Ca2LaLiTe4 in P2/m / ML-r2SCAN+rVV10 / atomization energy per atom 4.29 eV per atom
Ac2HfO4 in P6_3/mmc / ML-DFT-r2SCAN / atomization energy per atom 6.82 eV per atom
Sc2IrFe in P4/mmm / ML-DFT-r2SCAN / atomization energy per atom 5.54 eV per atom
Sr4Cr3CS4N4 in P-1 / ML-DFT-r2SCAN / atomization energy per atom 4.79 eV per atom